{"compound": "rhombohedral GdSbTe₃", "space_group": "R3m, no. 160", "method": "ML-r²SCAN shifted to the HSE06 gap + SOC", "index of refraction along c at a wavelength of 589 nm": 4.31}
{"compound": "orthorhombic YbAuO₃", "space_group": "Pbcm, no. 57", "method": "ML-r²SCAN shifted to the HSE06 gap", "index of refraction along c at a wavelength of 589 nm": 2.37}
{"compound": "orthorhombic HfCO₃", "space_group": "Immm, no. 71", "method": "ML-r²SCAN shifted to the HSE06 gap", "index of refraction along c at a wavelength of 589 nm": 1.93}
{"compound": "HgPdF6", "space_group": "P-31c", "method": "ML-r²SCAN+U+rVV10 shifted to the HSE06 gap", "index of refraction along c at a wavelength of 589 nm": 1.97}
{"compound": "tetragonal Li₂MgHfS₄", "space_group": "I-4m2, no. 119", "method": "ML-r²SCAN shifted to the HSE06 gap", "index of refraction along c at a wavelength of 589 nm": 2.67}
{"compound": "monoclinic TlInICl", "space_group": "C2/c, no. 15", "method": "ML-r²SCAN+rVV10 shifted to the HSE06 gap", "index of refraction along c at a wavelength of 589 nm": 2.77}
{"compound": "orthorhombic KOTiN", "space_group": "Ima2, no. 46", "method": "ML-r²SCAN shifted to the HSE06 gap", "index of refraction along c at a wavelength of 589 nm": 2.14}
{"compound": "AgAlZrSe4", "space_group": "I-4", "method": "ML-r²SCAN+rVV10 shifted to the HSE06 gap", "index of refraction along c at a wavelength of 589 nm": 2.77}